| formula | symmetry | method | Debye temperature [K] |
|---|---|---|---|
| N2H2O4 | Pbca | ML-r2SCAN+rVV10 | 326 |
| Al3NiCa10 | P63/mmc | ML-r2SCAN meta-GGA | 300 |
| SnHfCl6 | R-3 | ML-r2SCAN+rVV10 | 162 |
| Nb4Ti2Hf | R-3m | ML-r2SCAN meta-GGA | 245 |
| GaRh3In2 | P-3m1 | ML-r2SCAN meta-GGA | 317 |
| Mg4Mo2O9 | C2/c | ML-r2SCAN+U | 616 |
| Ga3N2O2F11 | C2/m | ML-r2SCAN meta-GGA | 407 |
| Cu2Pd5Mn | I4/mmm | ML-r2SCAN meta-GGA | 322 |
| C12H13N5O2S | P-1 | ML-r2SCAN+rVV10 | 302 |
| Y3RhPd2InSn2 | Amm2 | ML-r2SCAN meta-GGA | 272 |
| Pt2Zn2YSc | P-3m1 | ML-r2SCAN meta-GGA | 222 |
| EuAu4P3 | P4/mmm | ML-r2SCAN meta-GGA | 186 |
| Eu6B5S15F3 | P21 | ML-r2SCAN meta-GGA | 291 |
| ScCsSrTe2S | P-4 | ML-r2SCAN meta-GGA | 165 |
| Pt2RhY4 | R-3m | ML-r2SCAN meta-GGA | 247 |
| SrPdO(AsO4) | C2/c | ML-r2SCAN meta-GGA | 340 |
| Cu28In37Ti7Ba3 | R-3m | ML-r2SCAN meta-GGA | 274 |
| V4InH3 | P63/mmc | ML-r2SCAN meta-GGA | 542 |
| Cu2Pt2Au | C2/m | ML-r2SCAN meta-GGA | 243 |
| Sc4Pd2TiIn | R-3m | ML-r2SCAN meta-GGA | 307 |
| Y3SO7 | P21/m | ML-r2SCAN meta-GGA | 496 |
| In2Si3Pt3W2 | P-1 | ML-r2SCAN meta-GGA | 296 |
| BiSc4S2 | Cmcm | ML-r2SCAN meta-GGA | 348 |
| Zn8Al5Mg7Si14As34 | Amm2 | ML-r2SCAN+rVV10 | 348 |
| GaCa2Cu3 | P63/mcm | ML-r2SCAN meta-GGA | 304 |
| SrRhAl4Si2 | P4/mmm | ML-r2SCAN meta-GGA | 480 |
| Pd6Co4ZnTi6Hf | Amm2 | ML-r2SCAN meta-GGA | 356 |
| AuInMgZr2 | P4/mmm | ML-r2SCAN meta-GGA | 289 |
| Ag2LaB2 | C2/c | ML-r2SCAN meta-GGA | 277 |
| Fe3Zn2Ge | R-3m | ML-r2SCAN meta-GGA | 394 |
| Ca2Ru2GaAl | Ibam | ML-r2SCAN meta-GGA | 289 |
| Mg5Sr3Ba2Ge | P-6m2 | ML-r2SCAN meta-GGA | 186 |